Formula; Space group; Functional; Unscreened plasma frequency [eV]
HfCrP; #62; ML-r²SCAN; 1.51
Ba6Sr3Al7Zn6Ga14; #186; ML-r²SCAN; 2.15
K8Ti4BeIn; #216; ML-r²SCAN+rVV10; 1.49
Sc5GeP4; I4/m; ML-r²SCAN; 3.27
YHfCuGa; #216; ML-r²SCAN; 3.26
Nb14RuPd; #65; ML-r²SCAN; 5.25
Au4GaBi2Sb; #10; ML-r²SCAN; 7.80
Y3HfScAlZnAg; #6; ML-r²SCAN; 1.95